Estimates, from a fitted model

Table. ML-estimated thermal conductivity [W/(m K)].
potassium gallium disulfide | 2.8
CuTe2Ir | 11
BiBeK | 6.3
K2SrMnV2O8 | 1.6
Ca3.3Gd0.7Bi3 (I-43d) | 1.3
Ag2ZrO3 | 1.5
MgAsF7 | 3.8
Yb0.99Eu0.01VO4 (I41/amd) | 4.3
GdBiAl | 8
CaC4N6 | 5.3
KSbTe2 (Fm-3m) | 0.79
KGdW1.8Mo0.2O8 | 2.8
AlV3O9 | 3.6
Ca2.958Mn0.003Lu0.003Sc0.096Ru1.94Si3O12 | 5.3
SiAg2HgS4 | 0.40
Tm2Dy2Yb2Si6O21 | 4.0